{"compound": "ClNZr", "space_group": "Pmmn, orthorhombic", "method": "ML-DFT-r2SCAN", "formation energy [eV/atom]": -2.09}
{"compound": "Th3NbAg2Os2N", "space_group": "Pm", "system": "neutral N vacancy, N-rich", "method": "ML-DFT-r2SCAN", "formation energy [eV]": 3.57}
{"compound": "Au8Yb3", "space_group": "C2/m", "system": "(113) surface", "method": "ML-DFT-r2SCAN", "E_vac − E_F [eV]": 3.98}
{"compound": "Zn63Al37 metallic glass", "method": "ML-DFT-r2SCAN", "remark": "a learned potential made the glass", "mass density (ρ) [g/cm3]": 5.22}
{"compound": "Cs2NiC2", "space_group": "P-3m1", "method": "ML-DFT-r2SCAN", "ε_inf": 6.31}
{"compound": "PdBi2/1L HfS2 junction", "method": "ML-r²SCAN+rVV10 with HSE06 band edges", "remark": "this method failed a lab check", "Schottky barrier height for electrons [eV]": 0.24}
{"compound": "RuVW4", "space_group": "P-3m1, trigonal", "method": "ML-DFT-r2SCAN", "shear modulus G [GPa]": 135}
{"compound": "BaMgO8Si2Sr2", "space_group": "P-3m1, trigonal", "method": "ML-HSE06 with spin-orbit coupling where it matters, over all directions", "electron band mass [m_0]": 0.43}
{"compound": "a-Ti0.5Si0.27Ca0.23O1.222N0.365", "method": "an ML model of a learned potential", "mass density (ρ) [g/cm3]": 3.67}
{"compound": "Ge9K4O20", "space_group": "I4_1/a, tetragonal", "system": "Ge vacancy migration, ion charge: 2, path: the easiest", "method": "ML-HSE06 on a learned potential's paths", "activation barrier for hopping [eV]": 1.58}
{"compound": "CePtSc", "space_group": "P4/nmm, tetragonal", "system": "neutral Sc monovacancy, Sc-rich", "method": "ML-DFT-r2SCAN", "formation energy [eV]": 2.08}
{"compound": "Ag3F14Pb2Tl3", "space_group": "Cmce, orthorhombic", "method": "ML-DFT-r2SCAN", "remark": "without LO-TO splitting", "highest phonon wavenumber at q = 0 (without LO–TO splitting) [cm⁻¹]": 435}
{"compound": "N4NiTi6 (021)", "space_group": "Cmcm, orthorhombic", "method": "ML-DFT-r2SCAN", "E_vac − E_F [eV]": 3.45}
{"compound": "Ir2S3", "space_group": "Pbcn, orthorhombic", "method": "ML-DFT-r2SCAN", "remark": "without LO-TO splitting", "highest phonon wavenumber at q = 0 (without LO–TO splitting) [cm⁻¹]": 468}
{"compound": "TiAl(101) deposited on zircon-type ZrSiO4(101)", "method": "ML-r²SCAN+rVV10 with HSE06 band edges", "Schottky barrier height for electrons [eV]": 2.05}
{"compound": "HgS2", "space_group": "P-42_1m, tetragonal", "method": "ML-DFT-HSE06", "static k value": 13.7}
{"compound": "Se9Te3 (01-12)", "space_group": "R3, rhombohedral", "method": "ML-r²SCAN+rVV10", "surface formation energy [J/m2]": 0.22}
{"compound": "Ti10VBi5", "space_group": "I422", "method": "ML-DFT-r2SCAN", "shear modulus G [GPa]": 52}
{"compound": "Rb2Li3F5", "space_group": "P-1", "method": "ML-r²SCAN and HSE06", "static k value": 6.8}
{"compound": "ordered Ba0.2Ca0.8Te", "space_group": "I4/mmm, tetragonal", "method": "ML-r²SCAN+rVV10", "electron band mass [m_0]": 0.40}
{"compound": "La2RhSc2", "space_group": "C2/m", "method": "ML-DFT-r2SCAN", "shear modulus G [GPa]": 16.2}
{"compound": "Td-MoTe2/1L BiOBr junction", "method": "ML-r²SCAN+rVV10 with HSE06 band edges", "remark": "this method failed a lab check", "Schottky barrier height for electrons [eV]": -0.11}
{"compound": "junction between Ga0.8125Al0.1875As and Ga0.4375In0.5625P on Ge(001)", "method": "ML-HSE06 + spin-orbit coupling", "remark": "this method failed a lab check", "conduction-band edge of the second layer above that of the first layer [eV]": -0.01}
{"compound": "LaSe/SiGe(100) interface", "method": "ML-DFT-r2SCAN", "interface energy E_int [J/m2]": 0.65}